Task: estimate the ML-HSE06 on a learned potential's paths result for Ca migration by the vacancy mechanism in Ba6SrCa3W3N13 [R3m] (charge: 2, path: the easiest).
Answer: migration barrier 1.8 eV

Task: estimate the ML-r2SCAN on a learned potential's paths result for vacancy-mediated O self-diffusion in NbO$_2$ [C2/c] (ion charge: -2, path: the easiest).
Answer: migration barrier 1.1 eV

Q: What does ML-r2SCAN on a learned potential's paths give for vacancy-mediated C self-diffusion in Ti$_2$V$_2$C$_3$ [C2/m] (path: the easiest)?
A: The migration barrier is 3.6 eV.

Q: What does ML-HSE06 on a learned potential's paths give for vacancy-mediated O self-diffusion in Sr$_3$Si$_2$O$_7$ [I4/mmm] (ion charge: -2, path: the easiest)?
A: The migration barrier is 0.8 eV.

Q: What does ML-HSE06 on a learned potential's paths give for vacancy-mediated Cd self-diffusion in CdZn$_3$O$_4$ [Pmn2$_1$] (ion charge: 2, path: the easiest)?
A: The migration barrier is 1.0 eV.

Task: estimate the ML-r2SCAN on a learned potential's paths result for vacancy-mediated Ru self-diffusion in MnRuPdGa [F$\bar{4}$3m] (path: the easiest).
Answer: migration barrier 2.3 eV

Task: estimate the ML-r2SCAN on a learned potential's paths result for vacancy-mediated Zn self-diffusion in Mg$_{15}$Zr$_3$Zn$_8$Pt$_3$ [P4/mmm] (path: the easiest).
Answer: migration barrier 0.8 eV

Task: estimate the ML-HSE06 on a learned potential's paths result for vacancy-mediated C self-diffusion in C$_{16}$H$_{13}$NO$_2$ [P$\bar{1}$] (ion charge: 2, path: the easiest).
Answer: migration barrier 1.0 eV

Task: estimate the ML-r2SCAN on a learned potential's paths result for O migration by the vacancy mechanism in Ca3Hf2O7 [Cmc21] (path: the easiest).
Answer: migration barrier 0.7 eV

Task: estimate the ML-r2SCAN+rVV10 on a learned potential's paths result for vacancy-mediated S self-diffusion in NaY$_7$ScAs$_8$Pb$_7$S$_8$ [Amm2] (path: the easiest).
Answer: migration barrier 2.0 eV

Task: estimate the ML-r2SCAN on a learned potential's paths result for $\mathrm{Cu_{i}}$ migration in Cu$_2$VIn [Fm$\bar{3}$m] (path: the easiest).
Answer: migration barrier 0.1 eV

Task: estimate the ML-HSE06 on a learned potential's paths result for vacancy-mediated O self-diffusion in PbLaO$_2$Cl [I4mm] (ion charge: -2, path: the easiest).
Answer: migration barrier 0.4 eV

Q: What does ML-r2SCAN on a learned potential's paths give for $\mathrm{Ru_{i}}$ migration in Zr$_3$RuIr$_2$Ga$_3$ [P$\bar{6}$2m] (path: the easiest)?
A: The migration barrier is 0.9 eV.

Q: What does ML-HSE06 on a learned potential's paths give for $\mathrm{K_{i}}$ migration in K$_3$Sc$_3$SnSe$_8$ [R$\bar{3}$m] (ion charge: 1, path: the easiest)?
A: The migration barrier is 0.4 eV.

Q: What does ML-HSE06 on a learned potential's paths give for vacancy-mediated F self-diffusion in Ag$_2$ZnF$_8$ [P2$_1$/c] (ion charge: 2, path: the easiest)?
A: The migration barrier is 0.6 eV.

Task: estimate the ML-HSE06 on a learned potential's paths result for $\mathrm{Ni_{i}}$ migration in NiGeO$_3$ [P2$_1$/c] (ion charge: 2, path: the easiest).
Answer: migration barrier 1.4 eV

Task: estimate the ML-HSE06 on a learned potential's paths result for $\mathrm{Li_{i}}$ migration in Li$_4$Sb$_3$NbO$_{12}$ [R3] (ion charge: 1, path: the easiest).
Answer: migration barrier 0.8 eV

Task: estimate the ML-r2SCAN+U on a learned potential's paths result for $\mathrm{Hg_{i}}$ migration in Cu$_2$HgO$_2$ [C2/m] (ion charge: 2, path: the easiest).
Answer: migration barrier 0.3 eV

Task: estimate the ML-r2SCAN on a learned potential's paths result for vacancy-mediated Ca self-diffusion in CaLa$_2$B$_{10}$O$_{19}$ [C2] (ion charge: 2, path: the easiest).
Answer: migration barrier 3.5 eV

Task: estimate the ML-r2SCAN on a learned potential's paths result for vacancy-mediated O self-diffusion in Y$_5$Ge$_3$O [P6$_3$/mcm] (path: the easiest).
Answer: migration barrier 2.0 eV

Task: estimate the ML-HSE06 on a learned potential's paths result for Ba migration by the vacancy mechanism in BaGa2As2 [P2/m] (charge: 3, path: the easiest).
Answer: migration barrier 1.0 eV

Q: What does ML-r2SCAN+U on a learned potential's paths give for H migration by the interstitial mechanism in C3H4FeO5 [Pc] (charge: 3, path: the easiest)?
A: The migration barrier is 0.5 eV.

Task: estimate the ML-HSE06 on a learned potential's paths result for vacancy-mediated Sr self-diffusion in Sr$_2$Ge$_7$O$_{16}$ [P$\bar{4}$b2] (ion charge: 2, path: the easiest).
Answer: migration barrier 1.5 eV

Q: What does ML-HSE06 on a learned potential's paths give for vacancy-mediated Ba self-diffusion in BaBiI$_3$ [P2$_1$/c] (ion charge: 2, path: the easiest)?
A: The migration barrier is 1.1 eV.